ML-r²SCAN+rVV10 shifted to the HSE06 gap gives RbKPtSe$_2$ (P2/m) a refractive index for 589 nm light polarised parallel to the c-axis of 2.15.
ML-r²SCAN predicts that Sr$_2$In$_3$AgSi$_4$ (P$\bar{4}$m2) has a Poisson's ratio (μ) of 0.354.
ML-r²SCAN+rVV10 predicts that C$_{12}$H$_{12}$HoNaO$_{12}$ (P222$_1$) has an energy difference between the first and second conduction bands of 0.11 eV.
ML-r²SCAN gives Ba$_4$Ga$_5$Ge$_2$ (P2/m) a lightness (L*) of 72.5.
ML-r²SCAN shifted to the HSE06 gap gives Ca$_2$AlSbO$_6$ (P2$_1$/c) an optical constant n at 589 nm of 1.87.
ML-r²SCAN gives Na2SrTi2Ge4O14 (Ima2) a rate of change of the band gap with pressure of 22 meV/GPa.
ML-r²SCAN+U gives Zn$_2$Fe(OH)$_6$ (P2$_1$/c) a rate of change of the band gap with pressure of 31 meV/GPa.
ML-r²SCAN gives Sr$_4$O$_3$F$_2$ (C2/m) (absolute temperature 300 K) a C$_V$ of 2.00 MJ/(m³ K).
ML-r²SCAN gives AgW$_3$O$_9$Cl (Cc) a valence-band separation E$_{v1}$ − E$_{v2}$ of 0.009 eV.
ML-r²SCAN gives BAuN (P4/nmm) an unscreened Drude plasma frequency ħω_p of 5.23 eV.
ML-r²SCAN gives Sr$_2$Zn$_4$Mg (P4/mmm) a lowest of the three principal unscreened plasma energies of 3.70 eV.
ML-r²SCAN predicts that Ta$_3$CuC$_2$S$_2$ (R$\bar{3}$m) has a maximum phonon gap of 179 cm⁻¹.
ML-r²SCAN+U gives KLiCa$_2$Mn$_2$V$_4$(PO$_4$)$_6$ (C2/m) a site magnetic moment (max.) of 4.2 μ_B.
ML-r²SCAN predicts that TeO3 (P21/c) has a Debye temperature θ$_D$ from the average phonon frequency of 807 K.
ML-r²SCAN predicts that Mg$_3$Ta$_2$O$_8$ (C2/c) has a universal elastic anisotropy (A$_U$) of 1.26.
ML-r²SCAN gives MgGa$_2$GeN$_4$ (P1) a total magnetic moment per atom of 0.000 μB per atom.